# Neural-network predictions for known or invented materials (not calculations)

We ran ML-r2SCAN+rVV10 on Li2CeSc2Se6 (space group C2/m, monoclinic) and found that its spacing of the two lowest conduction bands in the spin channel of the CBM is 0.00 eV. When Pt(111) on MgAl2O4(001) (spinel structure) is calculated with ML-r2SCAN+rVV10, the interfacial separation is 2.41 angstrom. When lutetium disilicate (space group P41212, tetragonal) is calculated with ML-r2SCAN shifted to the HSE06 gap, the birefringence (λ = 589 nm) is 0.0167. We ran ML-r2SCAN+rVV10 on PSb3Te6 (space group R-3, rhombohedral) and found that its second-order elastic constant C44 is 10.7 GPa. When MnCu8Zn2 (space group P-1, triclinic) is calculated with ML-r²SCAN, the largest magnetic moment from the spin density integrated over an atomic sphere is 3.92 μ_B. We ran ML-r2SCAN shifted to the HSE06 gap on potassium metagermanate (space group P21/c, monoclinic) and found that its birefringence (λ = 589 nm) is 0.026. When MgSc12Ni3As11 (space group C2/m, monoclinic) is calculated with ML-r²SCAN, the real part of the dielectric function at 633 nm is 7.5. When AgCu2F11 (space group I4/mcm) is calculated with ML-r²SCAN, the second-order elastic constant C11 is 77 GPa.